Machine-learning estimates, not calculations

According to ML-r2SCAN+rVV10, a CoSn (101̄0) [P6/mmm]/MgAl₂C₂ (101̄1) [P3̄m1] stack (remark: this method failed a lab check: work of separation) has a work of separation of 2 J/m². According to ML-r2SCAN+rVV10, a Bi₃Se₄ (0001) [R3̄m]/ditantalum boride (101) [I4/mcm] stack has a work of separation of 2.97 J/m². At the ML-r2SCAN+rVV10 level, P63/mmc ScAl3C3(0001) on R-3m Sr2NBr(0001) shows a work of separation of 0.74 J/m². At the ML-r2SCAN+rVV10 level, Al(001) on NbC(110) (rock salt structure) (remark: this method has passed no lab check, and failed one on pairs that react) shows a work of separation of 3.35 J/m². At the ML-r2SCAN+rVV10 level, a KTbS₂ (101̄4) [R3̄m]/gallium arsenide (110) [F4̄3m] stack shows a work of separation of 0.52 J/m². At the ML-r2SCAN+rVV10 level, a molybdenum disulfide (0001) [R3m]/barium metasilicate (001) [P2₁2₁2₁] stack shows a work of separation of 0.34 J/m². According to ML-r2SCAN+rVV10, a lithium selenide (111) [Fm3̄m]/CaZn₂As₂ (0001) [P3̄m1] stack has a work of separation of 0.97 J/m². According to ML-r2SCAN+rVV10, Fm-3m Cs2SnCl6(110) on Cmc21 BaZnF4(010) has a work of separation of 0.19 J/m². According to ML-r2SCAN+rVV10, I4/m Nb5Se4(100) on I4/m Ti4O5(101) has a work of separation of 1.53 J/m². According to ML-r2SCAN+rVV10, an iron platinum (001) [P4/mmm]/silica (110) [I4̄2d] stack (remark: this method failed a lab check: work of separation) has a work of separation of 2.07 J/m². At the ML-r2SCAN+rVV10 level, a niobium (110) [Im3̄m]/tin selenide (010) [Cmcm] stack (remark: this method failed a lab check: work of separation) shows a work of separation of 2.5 J/m². At the ML-r2SCAN+rVV10 level, a FeAl₆ (001) [Cmcm]/niobium phosphide (001) [I4₁md] stack shows a work of separation of 3.77 J/m². According to ML-r2SCAN+rVV10, a molybdenum phosphide (101̄1) [P6̄m2]/NdCd (110) [Pm3̄m] stack has a work of separation of 2.9 J/m². According to ML-r2SCAN+rVV10, a Pt₂B (0001) [P6₃/mmc]/tantalum (100) [Im3̄m] stack has a work of separation of 4.81 J/m². According to ML-r2SCAN+rVV10, a titanium trialuminide (112) [I4/mmm]/Mn₂Au (110) [I4/mmm] stack has a work of separation of 3.09 J/m². At the ML-r2SCAN+rVV10 level, a Pt₂B (0001) [P6₃/mmc]/Gd₂BiO₂ (103) [I4/mmm] stack shows a work of separation of 2.16 J/m². According to ML-r2SCAN+rVV10, a ruthenium (101̄0) [P6₃/mmc]/strontium zirconate (101) [Pnma] stack (remark: this method failed a lab check: work of separation) has a work of separation of 2.06 J/m². According to ML-r2SCAN+rVV10, a Sr₃GeO (100) [Pnma]/scandium fluoride (110) [Pm3̄m] stack has a work of separation of 0.76 J/m². According to ML-r2SCAN+rVV10, a barium zinc fluoride (110) [Cmc2₁]/Ga₄GeO₈ (001) [C2/m] stack has a work of separation of 0.85 J/m². According to ML-r2SCAN+rVV10, P4/mmm FePt(100) on I41/amd MoB(001) has a work of separation of 4.74 J/m². According to ML-r2SCAN+rVV10, Pnma NiSi(011) on I41/a ZrGeO4(112) (remark: this method failed a lab check: work of separation) has a work of separation of 1.9 J/m². According to ML-r2SCAN+rVV10, a silver (100) [Fm3̄m]/YAg (100) [Pm3̄m] stack has a work of separation of 2.39 J/m². At the ML-r2SCAN+rVV10 level, a sodium tetrafluoroaluminate (010) [Cmcm]/ErNiSb (110) [F4̄3m] stack shows a work of separation of 0.5 J/m². At the ML-r2SCAN+rVV10 level, I4/mmm Pt2Si(100) on P21/m In6S7(001) (remark: this method failed a lab check: work of separation) shows a work of separation of 1.34 J/m². At the ML-r2SCAN+rVV10 level, an AuZn (110) [Pm3̄m]/potassium fluoride (100) [Fm3̄m] stack (remark: this method failed a lab check: work of separation) shows a work of separation of 0.39 J/m². According to ML-r2SCAN+rVV10, Pnma IrSi(101) on Fm-3m LiI(100) (remark: this method failed a lab check: work of separation) has a work of separation of 0.41 J/m². According to ML-r2SCAN+rVV10, an Ag₂SiS₃ (101̄) [P2₁/c]/cadmium fluoride (111) [Fm3̄m] stack has a work of separation of 0.53 J/m². According to ML-r2SCAN+rVV10, R-3m Bi(0001) on P63mc AlN(0001)A (remark: this method failed a lab check: work of separation) has a work of separation of 1.17 J/m². At the ML-r2SCAN+rVV10 level, P-62m Pt2Ge(10-11) on Fm-3m PtSn2(110) shows a work of separation of 2.29 J/m². At the ML-r2SCAN+rVV10 level, a silver (100) [Fm3̄m]/barium tritelluride (101) [P4̄2₁m] stack (remark: this method failed a lab check: work of separation) shows a work of separation of 1.05 J/m². At the ML-r2SCAN+rVV10 level, a silver (100) [Fm3̄m]/dihafnium silicide (211) [I4/mcm] stack shows a work of separation of 2.68 J/m². According to ML-r2SCAN+rVV10, C2/m SrBi2O4(100) on Pnma GaO2H(100) has a work of separation of 0.33 J/m².